Estimated by a model fitted to DFT

{"compound": "cubic CsF (100) grown on cubic BaSnO3 (110)", "method": "estimated r²SCAN+rVV10", "work of separation [J/m²]": 0.5}
{"compound": "Fdd2 Sr3As4(010) on P-3m1 SrMg2Bi2(10-11)", "method": "estimated r²SCAN+rVV10", "work of separation [J/m²]": 0.6}
{"compound": "orthorhombic Ti9Se2 (010) grown on tetragonal KInTe2 (110)", "method": "estimated r²SCAN+rVV10", "remark": "this method failed a lab check: work of separation", "work of separation [J/m²]": 1.5}
{"compound": "P63/mmc CaIn2P2(0001) on Amm2 BaTiO3(100)", "method": "estimated r²SCAN+rVV10", "work of separation [J/m²]": 1}
{"compound": "cubic TbHg (100) grown on cubic BaF2 (111)", "method": "estimated r²SCAN+rVV10", "remark": "this method failed a lab check: work of separation", "work of separation [J/m²]": 0.7}
{"compound": "P21/m ZrS3(001) on P21/c As2Se3(010)", "method": "estimated r²SCAN+rVV10", "work of separation [J/m²]": 0.3}
{"compound": "I4/mmm Cs2HgO2(110) on R-3m Cs2O(10-14)", "method": "estimated r²SCAN+rVV10", "work of separation [J/m²]": 0.4}
{"compound": "hexagonal Tc (10-10) grown on orthorhombic PtGe (001)", "method": "estimated r²SCAN+rVV10", "work of separation [J/m²]": 3.4}
{"compound": "Pm-3m MgAg(110) on Pm-3m ScAl3(100)", "method": "estimated r²SCAN+rVV10", "work of separation [J/m²]": 2}
{"compound": "cubic SnF3 (100) grown on cubic KMnF3 (100)", "method": "estimated r²SCAN+rVV10", "work of separation [J/m²]": 0.6}
{"compound": "rhombohedral Ba2BiSbO6 (11-20) grown on orthorhombic LaYO3 (100)", "method": "estimated r²SCAN+rVV10", "work of separation [J/m²]": 2}
{"compound": "P4/mbm Ta3B2(110) on F-43m AlP(110)", "method": "estimated r²SCAN+rVV10", "remark": "this method failed a lab check: work of separation", "work of separation [J/m²]": 2.9}
{"compound": "orthorhombic Nb2B3 (010) grown on hexagonal PrBr3 (11-20)", "method": "estimated r²SCAN+rVV10", "remark": "this method failed a lab check: work of separation", "work of separation [J/m²]": 0.9}
{"compound": "rutile IrO2 (100) grown on trigonal BaMg2P2 (0001)", "method": "estimated r²SCAN+rVV10", "remark": "this method failed a lab check: work of separation", "work of separation [J/m²]": 1.7}
{"compound": "tetragonal HfSiS (001) grown on cubic TiIr3 (100)", "method": "estimated r²SCAN+rVV10", "work of separation [J/m²]": 2.3}
{"compound": "P21/c MoO2(100) on R-3c Zr3O(0001)", "method": "estimated r²SCAN+rVV10", "work of separation [J/m²]": 3.8}